Compound	Symmetry	Functional	Static k value
Rb3ErF6	Fm-3m	ML-r²SCAN	6.4
AuIF2	Ama2	ML-HSEsol	7
AgZnAsO4	I-4	ML-r²SCAN	7
Ba3HfO5	Amm2	ML-r²SCAN	27